an ML model of an optimally tuned hybrid with spin-orbit coupling gives InKSiTe4 (I222) an estimated bandgap of 1.81 eV.

ML-r2SCAN+rVV10 predicts that hexagonal LaGa2 (10-12) grown on hexagonal PtSn (10-10) (remark: this method failed a lab check) has a work of separation of 2.15 J/m^2.

ML-r2SCAN predicts that a RhIr/a-HfO2 gate stack (remark: a learned potential made the glass; this method failed a lab check) has an EWF of 4.73 eV.

ML-r2SCAN gives NbPtPd (Pnma) a K0 of 235 GPa.

ML-PBE0 gives Al2Mg3O6 (R-3) an estimated bandgap of 6.92 eV.

ML-r2SCAN gives Fe3ZnThLu6 (P2_1) an estimated bandgap of 0.00 eV.

ML-RPBE predicts that the (20-21) face of MnLa2Si3 (P6/mmm) has a RPBE adsorption energy of NH2 of -0.77 eV.

ML-r2SCAN+rVV10 predicts that La2SbTeRh2 (F-43m) has an estimated bandgap of 0.00 eV.